Calculated results with some random noise added

Q: What does approximate HSE06 give for the N_O substitutional defect with a single Sc atom replacing Hf as its nearest neighbour in monoclinic HfO2 (remark: N_O–Sc_Hf(+3) has rearranged away from the named sites)?
A: The binding energy of the pair in charge state +3 is 1.49 eV.

Q: What does approximate HSE06 give for Al in place of one Si atom next to interstitial C in diamond cubic Si (remark: Al_Si–C_i(+1) can rearrange into a lower defect; Al_Si–C_i can rearrange into a lower defect)?
A: The binding energy associated with Al_Si(-1) + C_i(+1) + h⁺ → Al_Si–C_i(+1) is 1.87 eV.